These calculated values have been blurred a little, so none is exact

Crystal	System	Theory	-1/-3 level, VBM-referenced [eV]
ferroelectric orthorhombic HfO2	vacant O site and the Al-on-Hf substitution side by side	approximate HSE06	5.77